Estimates for ideal, clean interfaces

orthorhombic Ge$_{2}$ON$_{2}$ (100) with a rhombohedral Ba$_{3}$V$_{2}$O$_{8}$ (0001) overlayer by estimated r²SCAN+rVV10 => work of interfacial separation 0.74 J m⁻²
cubic Rb$_{2}$TeCl$_{6}$ (110) with a cubic PaAs (100) overlayer by estimated r²SCAN+rVV10 (remark: this method failed a lab check: work of separation) => work of interfacial separation 1.48 J m⁻²
cubic Mg$_{2}$Ge (111) with an orthorhombic CoGe$_{2}$ (111) overlayer by estimated r²SCAN+rVV10 (remark: this method failed a lab check: work of separation) => work of interfacial separation 1.14 J m⁻²
orthorhombic AgCuS (001) with a cubic ZnSe (111)A overlayer by estimated r²SCAN+rVV10 => work of interfacial separation 1.48 J m⁻²
cubic GaN (110) with a rhombohedral Y$_{2}$C (0001) overlayer by estimated r²SCAN+rVV10 (remark: this method failed a lab check: work of separation) => work of interfacial separation 2.67 J m⁻²
cubic HoTl (100) with a cubic Au (111) overlayer by estimated r²SCAN+rVV10 => work of interfacial separation 3.2 J m⁻²
rhombohedral KPrS$_{2}$ (10$\bar{1}$4) with a tetragonal TaO$_{2}$ (101) overlayer by estimated r²SCAN+rVV10 (remark: this method failed a lab check: work of separation) => work of interfacial separation 0.64 J m⁻²
R-3c Ti2O3(0001) on Fd-3m LaNi2(111) by estimated r²SCAN+rVV10 => work of interfacial separation 3.01 J m⁻²
R-3m RbLuS2(10-14) on P4mm PbTiO3(210) by estimated r²SCAN+rVV10 => work of interfacial separation 1.5 J m⁻²
trigonal HfTe$_{2}$ (0001) with a tetragonal PdHg (110) overlayer by estimated r²SCAN+rVV10 => work of interfacial separation 0.69 J m⁻²
cubic Au (111) with a cubic Ni$_{3}$Si (111) overlayer by estimated r²SCAN+rVV10 => work of interfacial separation 2.97 J m⁻²
Co (0001)/ZrN (001) interface by estimated r²SCAN+rVV10 (remark: this method has passed no lab check, and failed one on pairs that react) => work of separation (WoS) 2.91 J m⁻²
cubic ZnTe (111)B with a tetragonal CuAl$_{2}$ (110) overlayer by estimated r²SCAN+rVV10 (remark: this method failed a lab check: work of separation) => work of interfacial separation 0.9 J m⁻²
P6/mmm MgB2(10-11) on P6/mmm YCu5(11-21) by estimated r²SCAN+rVV10 => work of interfacial separation 2.77 J m⁻²
hexagonal NbN (10$\bar{1}$0) with a tetragonal Gd$_{2}$BiO$_{2}$ (101) overlayer by estimated r²SCAN+rVV10 => work of interfacial separation 1.41 J m⁻²
Pnma HfSi(110) on Pm-3m K3OI(110) by estimated r²SCAN+rVV10 (remark: this method failed a lab check: work of separation) => work of interfacial separation 1.65 J m⁻²
trigonal Hf$_{2}$N$_{2}$S (0001) with a cubic YAg (100) overlayer by estimated r²SCAN+rVV10 (remark: this method failed a lab check: work of separation) => work of interfacial separation 2.49 J m⁻²
Al(001) on MgGa2O4(001) (spinel structure) by estimated r²SCAN+rVV10 (remark: this method failed a lab check: a work of adhesion's change between two substrates) => work of separation (WoS) 0.68 J m⁻²
Pm-3m TbHg(100) on Cmc21 Ca3Ti2O7(100) by estimated r²SCAN+rVV10 (remark: this method failed a lab check: work of separation) => work of interfacial separation 1.73 J m⁻²
orthorhombic BaB$_{2}$Se$_{6}$ (001) with a cubic YPt$_{3}$ (100) overlayer by estimated r²SCAN+rVV10 (remark: this method failed a lab check: work of separation) => work of interfacial separation 1.33 J m⁻²
tetragonal NbTe$_{4}$ (100) with a cubic LiZn (100) overlayer by estimated r²SCAN+rVV10 => work of interfacial separation 1.25 J m⁻²
Pm-3m TiTc(110) on Cmcm ZrSi(001) by estimated r²SCAN+rVV10 => work of interfacial separation 3.79 J m⁻²
tetragonal IrO$_{2}$ (110) with an orthorhombic TiB (001) overlayer by estimated r²SCAN+rVV10 => work of interfacial separation 6.46 J m⁻²
P212121 BaGeO3(001) on P21/c La2Si2O7(001) by estimated r²SCAN+rVV10 => work of interfacial separation 0.99 J m⁻²